Surrogate-model predictions

| formula | symmetry | case | method | remark | result |
|---|---|---|---|---|---|
| 4H-SiC | - | Cu_i interstitial beside fluorine at a silicon site | ML-estimated HSE06 | shallow levels aren't counted | transition level below conduction band (-1/-2) 0.59 eV |
| monoclinic HfO2 | P21/c | P on Hf's site next to Si on Hf's site | ML-HSE06 | shallow levels aren't counted | +1/-1 transition level relative to the CBM (downward) 1.59 eV |
| diamond cubic Si | Fd-3m | Pd atom occupying a Si site beside a N_Si substitution | estimated HSE06 | - | neutral binding energy 1.55 eV |
| β-Ga2O3 | C2/m | single O interstitial in the first coordination shell of S occupying one O site | surrogate HSE06 | - | complex binding energy, S_O(+2) + O_i(0) → S_O–O_i(+2) 2.15 eV |
| zinc-blende GaAs | - | Mn_Ga-Ti_Ga pair | ML-HSE06 | shallow levels aren't counted | energy of the +1/0 transition below the conduction band bottom 1.26 eV |
| theta-Al2O3 | - | Ba on Al's site next to interstitial F | ML-estimated HSE06 | - | binding energy (positive if they attract) (Ba_Al(+1) + F_i(0) → Ba_Al–F_i(+1)) 1.25 eV |
| Hf0.5Zr0.5O2 in hafnia's polar orthorhombic form, with Hf and Zr in alternate (001) planes | - | W on Zr's site next to Y on Zr's site | ML-HSE06 | - | binding energy associated with W_Zr(-3) + Y_Zr(-1) → W_Zr–Y_Zr(-4) -0.28 eV |
| InGaAs2 | - | Ni in interstitial configuration [+2], ordered zinc-blende | ML-r2SCAN | - | migration barrier 0.6 eV |
| zinc-blende AlAs | - | 1NN complex of In substituting for Al with In substituting for Al | ML-estimated HSE06 | - | Fermi-level-dependent binding energy at mid-gap -0.01 eV |
| wurtzite GaN | - | interstitial N beside an extra, interstitial Be atom | ML-HSE06 | - | binding energy for Be_i(+2) + N_i(0) → Be_i–N_i(+2) 1.01 eV |
| bulk hexagonal BN | - | Ca at a site normally held by B paired with the V_N defect at nearest-neighbour distance | ML-estimated HSE06 | - | binding energy (positive if they attract) (between neutral defects) 6.18 eV |
| wurtzite ZnO | P63mc | interstitial C beside a V_Zn vacancy | ML-predicted HSE06 | - | binding energy of the complex formed via v_Zn(-1) + C_i(+1) → v_Zn–C_i(0) 4.37 eV |
| w-AlN | - | nearest-neighbor pair of substitutional Ga on the Al sublattice and Cl at a N site | ML-estimated HSE06 | shallow levels aren't counted | transition level above valence band (+2/0) 4.51 eV |
| α-quartz SiO2 | P3221 | one Al atom in place of a host Si atom as a nearest neighbour of one Li atom in an interstitial position | ML-predicted HSE06 | - | pair binding energy at total charge +1 0.27 eV |
| molybdenite (MoS2) | P63/mmc | Be_Mo substitution next to interstitial fluorine | surrogate HSE06 | - | binding energy associated with Be_Mo(0) + F_i(-1) → Be_Mo–F_i(-1) 0.79 eV |
| hexagonal La2O3 | - | single Na interstitial as a nearest neighbour of the Sc-on-La substitution | surrogate HSE06 | shallow levels aren't counted | thermodynamic 0/-1 level above the valence band 5.17 eV |